Sr₀.₅Pb₀.₅SnO₃/CaSnO₃ heterojunction, (001) orientation, at the in-plane lattice constant of PbHf₀.₅Sn₀.₅O₃ / an ML model of a dielectric-dependent hybrid+SOC (remark: this method failed a lab check) / hole barrier from the first layer into the second 1.13 eV